formula, method, remark, n-type barrier height [eV]
P63/mmc Mo2GaC(10-10) on P4/nmm BaHfN2(001), ML-r²SCAN+rVV10 with HSE06 band edges, this method failed a lab check, 0.94